Estimated by a model fitted to DFT

crystal  space group  case  method  migration barrier [eV]
3C-silicon carbide  -  P_i migration, q = +1  ML-estimated DFT-r2SCAN  1.87
Al  Fm-3m  Ga migration by the vacancy mechanism, fcc, on Al's site, paired with a vacancy of Al  surrogate DFT-r2SCAN  0.88